Surrogate-model predictions

Q: What does ML-predicted HSE give for a defect pair of Sc on the Hf site and the N interstitial in m-HfO$_2$ (remark: shallow levels aren't counted)?
A: The transition level above valence band (0/-2) is 2.9 eV.